ML-r²SCAN+rVV10 with HSE06 band edges gives Pnma SrSnO3(010) on P3221 SiO2(01-11) a valence band lineup (SrSnO3 measured from SiO2) of 1.46 eV. ML-r²SCAN+rVV10 with HSE06 band edges predicts that monoclinic Nb2O5 (100) covered by orthorhombic V2MoO8 (010) has a valence band lineup (V2MoO8 measured from Nb2O5) of 0.49 eV. ML-r²SCAN+rVV10 with HSE06 band edges gives tetragonal WO3 (001) covered by orthorhombic SiS2 (100) a valence band lineup (SiS2 measured from WO3) of 1.24 eV. ML-r²SCAN+rVV10 with HSE06 band edges predicts that F-43m ZrCoBi(100) on F-43m InAs(110) has a valence band lineup (ZrCoBi measured from InAs) of 0.07 eV.